At the ML-DFT (r2SCAN) level, Ge0.15Si0.56Te0.29 glass (remark: a learned potential made the glass) shows a static relative permittivity ε_r of 15.8.
According to ML-DFT (r2SCAN), Ta7MnC8 in Fm-3m, No. 225 has an estimated band gap of 0.00 eV.
According to ML-DD-RSH-CAM, a gallium-on-germanium substitution in germanium diselenide (GeSe2) in P21/c, No. 14 (remark: further charges may be stable) has a charge-state transition level (-1/0) referenced to the VBM of 0.83 eV.
At the ML-DFT (r2SCAN) level, the (114) surface of Ti4MoGa3 in I4/mmm shows an E_vac − E_F of 4.52 eV.
According to ML-DFT (r2SCAN), Ta3Zn2Fe8Ni12Rh3 in P-1, No. 2 has a formation energy per atom of -0.16 eV per atom.
According to ML-DFT (r2SCAN), MgSiOxNy glass (Mg:Si = 54:46, O:N = 84:16) (remark: a learned potential made the glass) has a formation energy per atom of -2.60 eV per atom.
According to ML-DFT (r2SCAN), InP3 on GaAs(110) has an interface energy per unit area of 0.77 J/m^2.
According to ML-r²SCAN+rVV10 with HSE06 band edges, SrHfO3 (001) on top of ZnO (0001)B, fit 3 has a valence band offset (SrHfO3 relative to ZnO) of -0.40 eV.